Predictions of a model fitted to DFT for real and hypothetical materials (not first-principles results).

| Crystal | Method | Remark | Mean coordination of the cations |
|---|---|---|---|
| amorphous Bi59Cu41 oxide | ML-r2SCAN+rVV10 | a learned potential made the glass | 4.78 |